Ag2CdSnS4 in Pmn21 by ML-r²SCAN => effective g33 along the optimum direction 119 mV m/N